Approximate values from a learned model.

Within ML-r²SCAN, AuHfRh in P4/nmm (remark: probably metallic, and in good metals electrons carry most of the heat) is found to have a theoretical minimum κ_L of 0.60 W/mK.

FeBa5 in No. 65 was studied in ML-r²SCAN (remark: probably metallic, and in good metals electrons carry most of the heat), where its theoretical minimum κ_L equals 0.20 W/mK.

Within ML-r²SCAN, Ta3Ti13Zn15Ga3 in No. 83 (remark: probably metallic, and in good metals electrons carry most of the heat) is found to have a theoretical minimum κ_L of 1.0 W/mK.

La5SiSnAs3S3 in No. 123 was studied in ML-r2SCAN+rVV10 (remark: probably metallic, and in good metals electrons carry most of the heat), where its theoretical minimum κ_L equals 0.63 W/mK.

Within ML-r2SCAN+rVV10, Bi5Te6 in No. 12 (remark: probably metallic, and in good metals electrons carry most of the heat) is found to have a theoretical minimum κ_L of 0.26 W/mK.

Within ML-r²SCAN, MgPdBi2 in No. 31 (remark: probably metallic, and in good metals electrons carry most of the heat) is found to have a theoretical minimum κ_L of 0.37 W/mK.

Within ML-r2SCAN+U, Mg3AlV8O16 in No. 115 is found to have a theoretical minimum κ_L of 1.9 W/mK.

Ti6Cr3Sn2Au5 in No. 19 was studied in ML-r²SCAN (remark: probably metallic, and in good metals electrons carry most of the heat), where its theoretical minimum κ_L equals 0.76 W/mK.

TaTi4Fe3Ru6 in No. 123 was studied in ML-r²SCAN (remark: probably metallic, and in good metals electrons carry most of the heat), where its theoretical minimum κ_L equals 1.3 W/mK.

Within ML-r²SCAN, Y2PtMg6Si4 in No. 166 (remark: probably metallic, and in good metals electrons carry most of the heat) is found to have a theoretical minimum κ_L of 1.0 W/mK.

Within ML-r²SCAN, BeB16N16 in P3m1 is found to have a theoretical minimum κ_L of 3.1 W/mK.

Sr4In2O in No. 141 was studied in ML-r²SCAN (remark: probably metallic, and in good metals electrons carry most of the heat), where its theoretical minimum κ_L equals 0.51 W/mK.